Machine-learned estimates follow: all values approximate what the named method would give, and none is a calculation or measurement. Some random noise has been added.

With exchange and correlation described by surrogate HSE06, the pairing energy for neutral defects (> 0 is attractive) for Bi on Ge's site next to interstitial Pt in zinc-blende SiGe (F-43m, an ordered alloy) is about 0.6 eV.
The surrogate HSE06 functional places the total cluster binding energy for a dopant-vacancy complex of composition C2ZnV in Si-I (remark: all defects neutral) at 2.9 eV.
System: Ga on a host lattice site at the ScTaO<sub>4</sub>/SiGe(001) interface (remark: an idealized interface; a learned potential made the glass); functional: surrogate r²SCAN; dopant segregation energy: about 0.2 eV.
Surrogate r²SCAN predicts the best-site segregation energy for an interstitial C atom at the interface between YSb and Si(111) (remark: an idealized interface) to be -3.2 eV.
Estimated neutral-interstitial binding energy for the Zn interstitial attached to a monovacancy with four C substituted in its first shell in diamond cubic Si (surrogate HSE06): about 4.10 eV.
As for β-gallia-type Al<sub>2</sub>O<sub>3</sub>(100) coated with Sb(0001), with 2.0e14 atoms/cm² of Cl at the boundary (remark: this method failed a lab check: a work of adhesion's change between two substrates), the relaxed work of separation (impurity left on the energetically preferred surface) with surrogate r2SCAN+rVV10 comes out at 0.3 J/m^2.
